# Output of a DFT surrogate for materials that may not exist (not simulated directly)

interface of InAs0.625P0.375 with InAs0.9375P0.0625 (substrate: AlAs(001)) by ML-HSE06 with spin–orbit coupling (remark: this method failed a lab check) -> CBO (InAs0.9375P0.0625 relative to InAs0.625P0.375) -0.14 eV